{"formula": "Li2 O2 Si1 Sn1 Te2", "sg": "I-42m", "xc": "ML-r2SCAN+rVV10", "highest phonon frequency [cm-1]": 868}
{"formula": "As1 Bi1 P2", "sg": "Cm", "xc": "ML-r2SCAN+rVV10", "highest phonon frequency [cm-1]": 402}
{"formula": "Mg4 O25 S6 Y2", "sg": "P-3", "xc": "ML-r2SCAN", "highest phonon frequency [cm-1]": 1306}
{"formula": "CrScS3", "sg": "Pnma", "xc": "ML-r2SCAN", "highest phonon frequency [cm-1]": 397}
{"formula": "Bi2 O2 S3 Sr2", "sg": "C2/m", "xc": "ML-r2SCAN+rVV10", "highest phonon frequency [cm-1]": 628}
{"formula": "CsNdO2", "sg": "R-3m", "xc": "ML-r2SCAN", "highest phonon frequency [cm-1]": 473}
{"formula": "Ga2SnO4", "sg": "Ama2", "xc": "ML-r2SCAN", "highest phonon frequency [cm-1]": 828}
{"formula": "Ge3 O12 Sn1 Ti1 W1", "sg": "P1", "xc": "ML-r2SCAN+U", "highest phonon frequency [cm-1]": 959}
{"formula": "Si2PtF12", "sg": "Cm", "xc": "ML-r2SCAN", "highest phonon frequency [cm-1]": 936}
{"formula": "Gd1 Li1 Mn1 Se3", "sg": "Cmcm", "xc": "ML-r2SCAN+rVV10", "highest phonon frequency [cm-1]": 353}
{"formula": "B3 Li5 O9 Rb4", "sg": "C2/c", "xc": "ML-r2SCAN", "highest phonon frequency [cm-1]": 1334}
{"formula": "LiV3Ge2O6", "sg": "P312", "xc": "ML-r2SCAN", "highest phonon frequency [cm-1]": 711}
{"formula": "K6 Pb1 Se4", "sg": "P63mc", "xc": "ML-r2SCAN", "highest phonon frequency [cm-1]": 172}
{"formula": "Sn2VO6", "sg": "Amm2", "xc": "ML-r2SCAN", "highest phonon frequency [cm-1]": 784}
{"formula": "BaMg9S4O6", "sg": "P3", "xc": "ML-r2SCAN+rVV10", "highest phonon frequency [cm-1]": 681}
{"formula": "Bi4 Mg5 Mn2 S9 Se4", "sg": "C2/m", "xc": "ML-r2SCAN", "highest phonon frequency [cm-1]": 345}
{"formula": "Mn5Cr3O12Br", "sg": "P63", "xc": "ML-r2SCAN+U", "highest phonon frequency [cm-1]": 742}
{"formula": "Ca2 Hf1 S5 Zn1", "sg": "Cmc21", "xc": "ML-r2SCAN+rVV10", "highest phonon frequency [cm-1]": 381}
{"formula": "Fe3 Ge14 Rb6 Sr3", "sg": "P-3m1", "xc": "ML-r2SCAN", "highest phonon frequency [cm-1]": 293}
{"formula": "Cs6 P1 S5", "sg": "R3m", "xc": "ML-r2SCAN+rVV10", "highest phonon frequency [cm-1]": 474}
{"formula": "O8 Pd3 Sr2", "sg": "C2/m", "xc": "ML-r2SCAN", "highest phonon frequency [cm-1]": 646}
{"formula": "Mn1 Ni6 Rh5", "sg": "P-42m", "xc": "ML-r2SCAN", "highest phonon frequency [cm-1]": 278}
{"formula": "C1 Co2 Ti1", "sg": "Fm-3m", "xc": "ML-r2SCAN", "highest phonon frequency [cm-1]": 648}
{"formula": "Cu3 O8 P2", "sg": "P-1", "xc": "ML-r2SCAN", "highest phonon frequency [cm-1]": 1182}